Machine-learning estimates for materials that may not exist:

At the ML model of the study of a defect (r2SCAN+rVV10, against HSE06's band edges) level, interstitial H in Hg2CdTe2S [Cmc21] (remark: further charges may be stable) shows an E_form (mid-gap Fermi level, growth conditions favoring the defect) of 1.00 eV.
At the ML-r2SCAN meta-GGA level, a (103) slab of tetragonal HgCu2Se2 [I4/mmm] shows a surface energy of 0.18 J m-2.
At the ML-r2SCAN meta-GGA level, amorphous Co0.8Zr0.12P0.08 alloy (remark: a learned potential made the glass) shows a ΔE_form of -0.10 eV/atom.
At the ML-r2SCAN meta-GGA level, a (10-2) slab of monoclinic CsAg5Te4 [P2/c] shows a surface energy of 0.21 J m-2.
At the ML model of a dielectric-dependent hybrid + spin-orbit coupling level, the β-Al1.5Ga0.5O3/β-Ga2O3 heterojunction on a (−201) β-Ga2O3 substrate (remark: this method failed a lab check) shows a conduction band offset ΔE_c (positive if lower in β-Al1.5Ga0.5O3) of -1.22 eV.
At the ML-r2SCAN meta-GGA level, monoclinic TiPt3Sb8 [P2/m] shows an estimated band gap of 0.00 eV.
According to ML-r2SCAN+rVV10 with HSE06 band edges, F on Se's site in GeAsSe [C2/m] (in the growth that favours it most) (remark: further charges may be stable) has a formation energy with the Fermi level at midgap of 1.19 eV.
At the ML-r2SCANh level, orthorhombic Y2IrO5 [P2_12_12_1] (remark: without LO-TO splitting) shows a highest optical phonon frequency at Γ of 718 cm⁻¹.
At the ML-r2SCAN+rVV10 level, a dilute Mn solute in Bi [R-3m] shows an enthalpy of solution from the pure element of 1.04 eV.
At the ML-r2SCAN meta-GGA level, a (001) slab of tetragonal NaZnAs [P4/nmm] shows a valence band maximum below the vacuum level of 2.52 eV.
At the ML-r2SCAN meta-GGA level, amorphous SiO2/HfO2 with a mixed-oxide dipole layer (50% Gd, 50% W) (remark: a learned potential made the glass; this method failed a lab check; the HfO2 is largely crystalline) shows a V_th shift of -0.251 V.
According to ML-r2SCAN meta-GGA, Cd3Pt in contact with ZrO2 (remark: a learned potential made the glass; this method failed a lab check) has an effective gate work function φ_m,eff of 3.96 eV.
At the ML model of the study of a defect (r2SCAN+rVV10, against HSE06's band edges) level, the H_i defect in tetragonal MgZnGe2As4 [I-4] (remark: further charges may be stable) shows an E_form (mid-gap Fermi level, growth conditions favoring the defect) of 1.64 eV.
At the ML-r2SCAN, from the Fermi surface level, Hf2Co3Si [P63/mmc] shows a mean intraband plasma frequency of 3.20 eV.
At the ML-r2SCAN+rVV10 level, orthorhombic Mn3Zn4Hg2Te9 [Pna2_1] shows a formation energy per atom of -0.44 eV/atom.
At the ML-r2SCAN+rVV10 with HSE06 band edges level, Rh(111)/paratellurite-structured TeO2(100) shows an E_c − E_F at the interface of 2.10 eV.